Surrogate-model predictions

Sc (0001) in contact with VC (110)
functional: ML-predicted r2SCAN+rVV10
remark: this method has passed no lab check, and failed one on pairs that react
work of separation: 5.3 J/m²

F-43m SiC (100) with a Fm-3m CoO (100) overlayer
functional: ML-predicted r2SCAN+rVV10
work of separation: 2.3 J/m²

P-3m1 CaMg2Sb2 (0001) with a Pm-3m Fe4N (111) overlayer
functional: ML-predicted r2SCAN+rVV10
remark: this method failed a lab check: work of separation
work of separation: 1.7 J/m²

F-43m ZnSe (111)A with a P63/m LaBr3 (10-10) overlayer
functional: ML-predicted r2SCAN+rVV10
work of separation: 0.2 J/m²

Ce (111) in contact with Mg-terminated KMgF3 (001)
functional: ML-predicted r2SCAN+rVV10
remark: this method failed a lab check: a work of adhesion's change between two substrates
work of separation: 0.7 J/m²

I-4 Cu2ZnSnS4 (100) with a Pm-3m VIr3 (100) overlayer
functional: ML-predicted r2SCAN+rVV10
remark: this method failed a lab check: work of separation
work of separation: 3.2 J/m²

Fddd Sc2Te3(001) on Pnma LaScO3(001)
functional: ML-predicted r2SCAN+rVV10
work of separation: 1.5 J/m²

Pm-3m ThTe (110) with a Pmmn CuTe (001) overlayer
functional: ML-predicted r2SCAN+rVV10
work of separation: 1.1 J/m²

Pbcn Mo2C (101) with a Cmcm YGe (111) overlayer
functional: ML-predicted r2SCAN+rVV10
work of separation: 3.2 J/m²

Pm-3n V3Si (100) with a Fm-3m HfN (100) overlayer
functional: ML-predicted r2SCAN+rVV10
work of separation: 3.7 J/m²

Fm-3m Cs2TeCl6 (111) with a Pm-3n Nb3Sn (111) overlayer
functional: ML-predicted r2SCAN+rVV10
remark: this method failed a lab check: work of separation
work of separation: 1.4 J/m²

R3m NiS (02-21) with a P4/mmm TiAl (101) overlayer
functional: ML-predicted r2SCAN+rVV10
work of separation: 3.2 J/m²

Pm-3m Ti3AlN(100) on Pbcm CaNb2O4(100)
functional: ML-predicted r2SCAN+rVV10
remark: this method failed a lab check: work of separation
work of separation: 1.8 J/m²

P-6m2 WN(10-12) on P63/mmc MoS2(0001)
functional: ML-predicted r2SCAN+rVV10
remark: this method failed a lab check: work of separation
work of separation: 1.6 J/m²

P4/mmm TaRu (101) with a Pm-3m HoHg (110) overlayer
functional: ML-predicted r2SCAN+rVV10
work of separation: 3.1 J/m²

Cmce CoGe2(201) on P21/m HfSe3(101)
functional: ML-predicted r2SCAN+rVV10
remark: this method failed a lab check: work of separation
work of separation: 0.8 J/m²